Machine-learning estimates, not calculations

orthorhombic TiSi(210) on a cubic KCl(100) substrate by surrogate r2SCAN+rVV10 (remark: this method failed a lab check: work of separation) → work per unit area to separate the interface into two free surfaces 0.4 J/m2
WC-type ZrTe(10-10) on a cubic Mo3Ge(100) substrate by surrogate r2SCAN+rVV10 → work per unit area to separate the interface into two free surfaces 1.7 J/m2
tetragonal Zr2Si(101) on an orthorhombic ScGe(010) substrate by surrogate r2SCAN+rVV10 → work per unit area to separate the interface into two free surfaces 2.2 J/m2
P63/mmc Hf(0001) on Pm-3m VRh3(110) by surrogate r2SCAN+rVV10 → work per unit area to separate the interface into two free surfaces 5.3 J/m2
R32 Ni3S2(10-11) on Pmc21 InGaN2(100) [wurtzite (11-20)] by surrogate r2SCAN+rVV10 (remark: this method failed a lab check: work of separation) → work per unit area to separate the interface into two free surfaces 1.8 J/m2
R-3m LiPb(10-11) on R-3c GaF3(10-14) by surrogate r2SCAN+rVV10 (remark: this method failed a lab check: work of separation) → work per unit area to separate the interface into two free surfaces 1.9 J/m2
fcc Pt(100) on a chalcopyrite MgGeP2(100) substrate by surrogate r2SCAN+rVV10 (remark: this method failed a lab check: work of separation) → work per unit area to separate the interface into two free surfaces 3.6 J/m2
tetragonal BaTiO3(100) on a cubic Rb2S(111) substrate by surrogate r2SCAN+rVV10 → work per unit area to separate the interface into two free surfaces 0.5 J/m2
Ti(0001)–fluorite-type CoSi2(111) interface by surrogate r2SCAN+rVV10 (remark: this method has passed no lab check, and failed one on pairs that react) → reversible work per unit area to separate the interface into two free surfaces 4.6 J/m2
Sr(111)–ZrO2(001) (tetragonal zirconia type) interface by surrogate r2SCAN+rVV10 (remark: this method failed a lab check: a work of adhesion's change between two substrates) → reversible work per unit area to separate the interface into two free surfaces 1.4 J/m2
P-3m1 PtTe2(0001) on Pm-3m BaSnO3(100) by surrogate r2SCAN+rVV10 (remark: this method failed a lab check: work of separation) → work per unit area to separate the interface into two free surfaces 0.5 J/m2
cubic BaS(100) on a tetragonal AlInP2(001) [zincblende (100)] substrate by surrogate r2SCAN+rVV10 → work per unit area to separate the interface into two free surfaces 0.7 J/m2
Fm-3m LaMg3(111) on Fm-3m Li2Te(111) by surrogate r2SCAN+rVV10 (remark: this method failed a lab check: work of separation) → work per unit area to separate the interface into two free surfaces 0.7 J/m2
Immm V3B4(001) on I4/mmm In(001) by surrogate r2SCAN+rVV10 → work per unit area to separate the interface into two free surfaces 3.1 J/m2
orthorhombic Y4C5(010) on a fcc Ni(110) substrate by surrogate r2SCAN+rVV10 → work per unit area to separate the interface into two free surfaces 3.6 J/m2
Im-3m Ta(111) on Pa-3 CuS2(100) by surrogate r2SCAN+rVV10 → work per unit area to separate the interface into two free surfaces 5.3 J/m2
cubic FeCo(110) on a tetragonal Pd4S(100) substrate by surrogate r2SCAN+rVV10 → work per unit area to separate the interface into two free surfaces 3.5 J/m2
Cmcm CaAg(010) on Pmmn RuB2(100) by surrogate r2SCAN+rVV10 → work per unit area to separate the interface into two free surfaces 2.8 J/m2
hexagonal NbB2(10-11) on a NaTl-type LiGa(111) substrate by surrogate r2SCAN+rVV10 → work per unit area to separate the interface into two free surfaces 1.6 J/m2
antifluorite Na2O(111) on an InSe(0001) (P63/mmc) substrate by surrogate r2SCAN+rVV10 → work per unit area to separate the interface into two free surfaces 0.3 J/m2
P-6m2 ZrTe(10-11) on Pbcn V2C(111) by surrogate r2SCAN+rVV10 → work per unit area to separate the interface into two free surfaces 3.1 J/m2
hexagonal YB2(10-11) on a cubic MgS(100) substrate by surrogate r2SCAN+rVV10 (remark: this method failed a lab check: work of separation) → work per unit area to separate the interface into two free surfaces 0.9 J/m2
C15 YNi2(100) on a fcc Co(110) substrate by surrogate r2SCAN+rVV10 → work per unit area to separate the interface into two free surfaces 3.6 J/m2
P-31m PbSb2O6(11-20) on F-43m SiC(111)A by surrogate r2SCAN+rVV10 → work per unit area to separate the interface into two free surfaces 3.9 J/m2
I-42d CuBS2(103) on Fm-3m ZrO2(110) by surrogate r2SCAN+rVV10 → work per unit area to separate the interface into two free surfaces 0.7 J/m2
Pm-3m ErMg(110) on R-3m NaScO2(10-11) by surrogate r2SCAN+rVV10 (remark: this method failed a lab check: work of separation) → work per unit area to separate the interface into two free surfaces 1.3 J/m2
Fm-3m Ir(100) on Pnma TcP3(100) by surrogate r2SCAN+rVV10 (remark: this method failed a lab check: work of separation) → work per unit area to separate the interface into two free surfaces 4.3 J/m2
P4/nmm BiOF(001) on R-3c NdAlO3(01-12) by surrogate r2SCAN+rVV10 → work per unit area to separate the interface into two free surfaces 1.2 J/m2
Cmcm ScGe(001) on Cmcm La3TaO7(110) by surrogate r2SCAN+rVV10 (remark: this method failed a lab check: work of separation) → work per unit area to separate the interface into two free surfaces 1.5 J/m2
cubic YP(100) on a monoclinic TiO(201) substrate by surrogate r2SCAN+rVV10 → work per unit area to separate the interface into two free surfaces 1.6 J/m2
rhombohedral BaTiF6(10-10) on a tetragonal Zr3GeO8(001) substrate by surrogate r2SCAN+rVV10 → work per unit area to separate the interface into two free surfaces 0.9 J/m2
tetragonal Ba4As2O(110) on a trigonal SrMg2Bi2(10-11) substrate by surrogate r2SCAN+rVV10 → work per unit area to separate the interface into two free surfaces 0.8 J/m2